Machine-learning estimates, not calculations

{"compound": "film of tungsten diboride (0001) (P6_3/mmc) on cobalt(100) (Fm-3m)", "method": "ML-predicted r2SCAN+rVV10", "interface separation energy [J/m²]": 5.95}
{"compound": "film of chromium(110) (Im-3m) on silver indium selenide (110) (I-42d)", "method": "ML-predicted r2SCAN+rVV10", "remark": "this method failed a lab check: work of separation", "interface separation energy [J/m²]": 2.13}